Surrogate-model predictions

At the ML-HSE06 level, substitutional As on the Hf site and a single O vacancy on neighbouring sites in monoclinic HfO2 shows a complex binding energy for total charge -3 of 2.07 eV.